Approximate values from a learned model for known or invented materials (not simulated directly)

ML-r2SCAN and r2SCAN+rVV10 run on Mg2Al3VS8 in R-3m, rhombohedral finished: static dielectric constant ε0 = 10.8